Estimates from a network trained on simulations for known or invented materials (not first-principles results)

- (10-12)-oriented ordered GaGeSe0.5S0.5 surface [P3m1]: ML-r2SCAN+rVV10 ionization potential 5.22 eV